Te74Sb12Ga9Se5 glass by ML-r2SCAN+rVV10 (remark: a learned potential made the glass) -> formation energy per atom (E_form) -0.02 eV atom⁻¹
Ag2 S1 Se2 Sn1 [#36], point defect V(Se), in the growth that favours it most by ML-r2SCAN+rVV10 with HSE06 band edges (remark: further charges may be stable) -> formation energy for EF in the middle of the band gap 0.85 eV
Ba5 Sn3 [#140] by ML-DFT (r2SCAN) -> intraband plasma frequency 0.74 eV
K3NaGa4O8 [P21/c] by ML-r2SCAN, quasi-harmonic to first order -> average linear CTE at 300 K (r2SCAN) 13.2 ppm/°C
LaSc3O5 [Cmcm], (101) surface by ML-DFT (r2SCAN) -> surface energy σ 1.11 J/m^2
Ag1 Pd6 V1 [#123], neutral point defect v(Ag), Ag-rich by ML-DFT (r2SCAN) -> ΔEf 1.25 eV
HfCrP [P4/nmm], (001) surface by ML-DFT (r2SCAN) -> surface energy σ 1.92 J/m^2
Se61Te25Al14 glass by ML-r2SCAN+D3 (remark: a learned potential made the glass) -> formation energy per atom (ΔEf) -0.18 eV atom⁻¹